Estimates for ideal, clean interfaces

ML-predicted r2SCAN+rVV10 gives Fd-3m ZnAl<sub>2</sub>S<sub>4</sub>(110)/Pca2<sub>1</sub> HfO<sub>2</sub>(110) a work of separation of 1.1 J/m².
ML-predicted r2SCAN+rVV10 predicts that P4/mbm Mo<sub>3</sub>B<sub>2</sub>(110)/P6<sub>3</sub>/mmc Co(10-10) has a work of separation of 5.3 J/m².
ML-predicted r2SCAN+rVV10 predicts that Fm-3m Pt(110) on Pn-3m Ag2O(100) (remark: this method failed a lab check: work of separation) has a work of separation of 2.8 J/m².
ML-predicted r2SCAN+rVV10 gives P6<sub>3</sub>/mmc LaSeF(10-10)/Cmce LaOS(201) a work of separation of 1.1 J/m².
ML-predicted r2SCAN+rVV10 predicts that Fm-3m HfO<sub>2</sub>(111)/R-3m Bi<sub>2</sub>Te<sub>2</sub>Se(0001) has a work of separation of 0.3 J/m².
ML-predicted r2SCAN+rVV10 gives the interface between K(110) and YF<sub>3</sub>(001) (remark: this method failed a lab check: a work of adhesion's change between two substrates) a work of separation of 0.6 J/m².
ML-predicted r2SCAN+rVV10 predicts that Pm-3m LuPd(100) on Pnma Sr3GeO(100) (remark: this method failed a lab check: work of separation) has a work of separation of 1.4 J/m².
ML-predicted r2SCAN+rVV10 predicts that Fdd2 Y3Ge5(010) on P6/mmm NbB2(0001) has a work of separation of 3.4 J/m².
ML-predicted r2SCAN+rVV10 predicts that Immm Nb<sub>3</sub>B<sub>4</sub>(001)/P-3m1 SnSe<sub>2</sub>(0001) (remark: this method failed a lab check: work of separation) has a work of separation of 3 J/m².
ML-predicted r2SCAN+rVV10 predicts that P6<sub>3</sub>/mmc Ta<sub>2</sub>GaC(0001)/F-43m AgI(111)B (remark: this method failed a lab check: work of separation) has a work of separation of 2.1 J/m².
ML-predicted r2SCAN+rVV10 predicts that Fd-3m HfMo<sub>2</sub>(100)/P4/mmm CoPt(100) has a work of separation of 4.9 J/m².
ML-predicted r2SCAN+rVV10 gives Pm-3m YZn(110)/Fm-3m AcH<sub>2</sub>(111) a work of separation of 1.5 J/m².
ML-predicted r2SCAN+rVV10 predicts that Fm-3m LaS(100)/Fm-3m AgBr(110) (remark: this method failed a lab check: work of separation) has a work of separation of 1.1 J/m².
ML-predicted r2SCAN+rVV10 gives Pnma FeB(110)/Pnma BaCu<sub>2</sub>Se<sub>2</sub>(001) (remark: this method failed a lab check: work of separation) a work of separation of 2 J/m².
ML-predicted r2SCAN+rVV10 predicts that Pbca PdSe2(001) on I4/mmm Ba2ZnN2(001) has a work of separation of 1 J/m².
ML-predicted r2SCAN+rVV10 predicts that Fm-3m NaBr(100)/C2/m GaTe(20-1) has a work of separation of 0.2 J/m².
ML-predicted r2SCAN+rVV10 gives P4/mmm MnPt(101) on I4/mcm Hf2Si(001) a work of separation of 3.9 J/m².
ML-predicted r2SCAN+rVV10 predicts that P6<sub>3</sub>/mmc TlInS<sub>2</sub>(10-12)/Cmcm AgCuS(010) has a work of separation of 0.8 J/m².
ML-predicted r2SCAN+rVV10 predicts that the interface between Ba(110) and RuB<sub>2</sub>(210) (remark: this method has passed no lab check, and failed one on pairs that react) has a work of separation of 2.2 J/m².
ML-predicted r2SCAN+rVV10 predicts that Cmcm LaRh(010) on Cmcm YGe(010) has a work of separation of 2 J/m².
ML-predicted r2SCAN+rVV10 predicts that P-62m Pd<sub>2</sub>Si(10-10)/Cmc2<sub>1</sub> K<sub>2</sub>Se<sub>3</sub>(010) (remark: this method failed a lab check: work of separation) has a work of separation of 1.6 J/m².
ML-predicted r2SCAN+rVV10 gives I-42d CuBS<sub>2</sub>(103)/I4/mmm Ba<sub>4</sub>As<sub>2</sub>O(101) a work of separation of 1.2 J/m².
ML-predicted r2SCAN+rVV10 predicts that P4/nmm CaHCl(001) on I4mm BaSrTi2O6(110) [perovskite (100)] has a work of separation of 0.7 J/m².
ML-predicted r2SCAN+rVV10 gives P-6m2 LiPd(0001) on R-3m B(11-20) (remark: this method failed a lab check: work of separation) a work of separation of 2.8 J/m².